| formula | symmetry | system | theory | mean tensile surface stress (τ11 + τ22)/2 [N/m] |
|---|---|---|---|---|
| Sc5NiZn6 | Cmmm | (010) surface | ML-DFT (r2SCAN) | 1.16 |
| NbZrSi(001) surface | I4/mmm, tetragonal | - | ML-DFT (r2SCAN) | 0.16 |
| CsZnSb | P63/mmc | (10-10) surface | ML-r2SCAN+rVV10 | -0.03 |
| AuPd₂Se₃(101̄0) surface | P3̄m1, trigonal | - | ML-DFT (r2SCAN) | 0.17 |
| Ti2Mn3BeNb2Ni12 | P422 | (211) surface | ML-DFT (r2SCAN) | 1.93 |
| NiHf(100) surface | Cmcm, orthorhombic | - | ML-DFT (r2SCAN) | 1.70 |
| MnAlBa(001) surface | C2/m, monoclinic | - | ML-DFT (r2SCAN) | 0.43 |
| CrBiBO₅(112) surface | C2/c, monoclinic | - | ML-DFT (r2SCAN) | 0.94 |
| BiSr₃N(112̄0) surface | P6₃/mmc, hexagonal | - | ML-DFT (r2SCAN) | 0.26 |
| AgAuS2 | Pna21 | (010) surface | ML-DFT (r2SCAN) | 0.14 |
| Ca2AlGeP | P21/m | (100) surface | ML-r2SCAN+rVV10 | 0.43 |
| AgTi₂As₃O₁₂(101̄4) surface | R3̄c, rhombohedral | - | ML-DFT (r2SCAN) | 0.54 |
| Pt3AuB | P-62m | (10-11) surface | ML-DFT (r2SCAN) | 1.97 |
| magnesium germanide(331) surface | Fm3̄m, cubic | - | ML-DFT (r2SCAN) | 0.39 |
| BiMn3Te2 | I4/mmm | (101) surface | ML-r2SCAN+rVV10 | 0.12 |
| Ga₄MgO₇(110) surface | C2/c, monoclinic | - | ML-DFT (r2SCAN) | 0.15 |